Surrogate-model predictions

Al2O3 (space group C2/m), Cu migration by the interstitial mechanism, θ-phase, charge +2 by estimated HSE => migration barrier 0.32 eV
polar orthorhombic hafnium(IV) oxide (space group Pca2_1, #29), interstitial In (In_{i}) diffusion, charge state +3 by estimated HSE => migration barrier 2.23 eV
zircon-type hafnium(IV) silicate (space group I4_1/amd, #141), interstitial Mn (Mn_{i}) diffusion, charge state 0 by ML-predicted HSE => migration barrier 0.5 eV
TiO2 (space group P42/mnm), In migration by the interstitial mechanism, rutile, charge +1 by ML-predicted r²SCAN => migration barrier 1.2 eV
3C-carborundum (space group F-43m, #216), Mn–vacancy pair moving on the C sublattice, charge state -1 by ML-estimated r²SCAN => migration barrier 4.91 eV
cadmium(II) telluride (CdTe), interstitial Au (Au_{i}) diffusion, charge state +1 by surrogate r²SCAN => migration barrier 0.4 eV
bixbyite scandium sesquioxide (space group Ia-3, #206), F–vacancy pair moving on the O sublattice, charge state +1 by ML-predicted HSE => migration barrier 2.36 eV